# Values estimated by a neural network for known or invented materials (not simulated directly)

MgB2Se4 [R-3m], at 300 K / ML-r2SCAN+rVV10 / median speed (heat carriers): 2.60 km/s
Cu2ZrIn [P4/mmm] / ML-DFT-r2SCAN / absorption of a small sphere in water (700 to 1350 nm): 7.23 μm²/μm³
O2Zr3Ni [P4/mmm] / ML-DFT-r2SCAN / reflectance (550 nm): 52.7 %
Ti6WRh5 [Cmmm] / ML-DFT-r2SCAN / formation energy with spin-orbit coupling: -0.71 eV/atom
Ba2MnV2O8(OCl) [P21/m] / ML-r2SCAN+U / Curie Weiss temperature: 9 K
CdAl10O16 [Pmc21], 300 K / ML-r2SCAN+U / median lifetime (heat carriers): 6.3 ps
YAlCO [P63mc], Zr on Y's site, in the growth that favours it most / ML-r2SCAN with HSE06 band edges (remark: further charges may be stable) / formation energy with Fermi level at valence band top (charge -1): 3.64 eV
Ba8Ni2P [C2/m] / ML-DFT-r2SCAN / net moment: 0.072 μB per atom